Surrogate-model predictions

Compound	Symmetry	System	Functional	Remark	Result
alpha-Al2O3	R-3c	Ca on Al's site next to interstitial Cr	ML-estimated HSE	shallow levels aren't counted	transition level above valence band (-1/-2) 7.82 eV
Ru	P63/mmc	W migration by the vacancy mechanism, hcp, on Ru's site, paired with a vacancy of Ru	ML-predicted r²SCAN	-	migration barrier 2.43 eV
monoclinic HfO2	P21/c	Zr on Hf's site next to interstitial Co	ML-HSE	-	binding energy (positive if they attract) (Zr_Hf(0) + Co_i(0) → Zr_Hf–Co_i(0)) 0.08 eV
aluminum nitride (AlN)	-	aluminum-site antimony next to aluminum-site sodium	ML-estimated HSE	shallow levels aren't counted	transition level above valence band (+2/+1) 0.39 eV
quartz (silica)	P3221, #154	lithium interstitial next to a carbon interstitial	ML-estimated HSE	shallow levels aren't counted	transition level above valence band (+3/+2) 1.07 eV
4H-silicon carbide	-	carbon-site tellurium next to carbon-site nitrogen	ML-estimated HSE	-	binding energy (positive if they attract) (between neutral defects) 0.52 eV
magnesium oxide (MgO)	-	magnesium-site scandium next to oxygen-site carbon	ML-predicted HSE	-	binding energy (positive if they attract) (C_O(+4) + Sc_Mg(+1) → C_O–Sc_Mg(+5)) -1.77 eV
gallium phosphide (GaP)	-	zirconium hopping between interstitial positions, +1 charge state	ML-estimated r²SCAN	-	migration barrier 1.99 eV